Estimated by a model fitted to DFT

Compound  Symmetry  System  Method  Remark  Result
HfO2  P21/c  Bi migration by the interstitial mechanism, monoclinic, charge +1  ML-estimated r2SCAN  -  migration energy 2.1 eV
4H-SiC  -  As on C's site next to Mg on Si's site  surrogate HSE06  shallow levels aren't counted  E(+2/+1) − E_VBM 0.02 eV
Al2O3  R-3c  Al-site W with an adjacent Al vacancy, q = -2, corundum  ML-estimated r2SCAN  -  migration barrier 2.9 eV